Estimates from a network trained on simulations for known or invented materials (not first-principles results)

According to ML-r2SCAN, Ag4Au4Al (space group I4/mmm, tetragonal) has an elastic constant (C12) of 93 GPa.
At the ML-r²SCAN+rVV10 level, Pmn21 AgCu2PS4(010) on C2/c Li3TaO4(001) shows an interface dipole of 0.28 eV.
According to ML-r2SCAN, CsVO(SeO4)2 (space group P2_1/c, monoclinic) has an elastic constant (C66) of 13.6 GPa.
According to ML-r²SCAN+rVV10, YTa2Se6 (space group C2/m) has a highest plasma frequency of 3.56 eV.